Near room temperature, the ML-estimated band gap of In₀.₁Ga₁.₉CuS₃.₅ is 2.19 eV.
The ML-estimated bandgap of Cl₆Cs₂DyK is 6.45 eV at ambient temperature.
Al₂Pd₂Sm (RT): ML-estimated Debye temperature θ_D = 200 K
Hint: HfY2MgO6 has an ML-estimated static relative permittivity of 17.1.
RT ML-estimated room-temperature thermal conductivity of ZnSnP₀.₁As₁.₉: 3.98 W/m·K